At the ML-r2SCAN level, the (001) surface of Cr36OsPb23 (Pmm2) shows a surface energy of 0.48 J/m2. At the ML-r2SCAN level, a neutral Y vacancy (VY) in Y4HfN5 (#166) (Y-rich limit) shows a formation energy of 4.08 eV.